{"compound": "Tl6CdBr8", "space_group": "Fm-3m", "method": "ML-r2SCAN+rVV10", "ρ [g/cm^3]": 5.99}
{"compound": "Ba6Sb5S", "space_group": "C2/m", "method": "ML-r2SCAN+rVV10", "Fermi-level density of states g(EF) in the presence of SOC [per eV per atom]": 0.448}
{"compound": "Sb3TeCl7", "space_group": "P3m1", "method": "ML-r2SCAN+rVV10", "valence-band hole effective mass within the ab plane [m_e]": 3.8}
{"compound": "Mn3Co4Pt6", "space_group": "Immm", "method": "ML-DFT-HSE06", "net magnetic moment μ [μB/atom]": 1.330}